Estimated by a model fitted to DFT

Compound	Space group	Case	Method	Remark	Result
anatase TiO2	-	Ag_Ti-C_O pair	ML-estimated HSE06	-	stabilization energy of the pair in Ag_Ti(-3) + C_O(+1) → Ag_Ti–C_O(-2) 0.97 eV
beta-Ga2O3	C2/m	nearest-neighbour pair of an extra Co atom between lattice sites and substitutional Mo on the Ga site	surrogate HSE06	shallow levels aren't counted	transition level above valence band (+3/+2) 2.01 eV
4H-SiC	-	As at a site normally held by Si and a single Pd atom replacing C on neighbouring sites	ML-estimated HSE06	shallow levels aren't counted	+1/0 thermodynamic level (from VBM) 1.39 eV
HfO2	Pca21	P on O's site next to Sr on Hf's site	ML-estimated HSE06	-	pair binding energy (P_O(+5) + Sr_Hf(-2) → P_O–Sr_Hf(+3)) 2.74 eV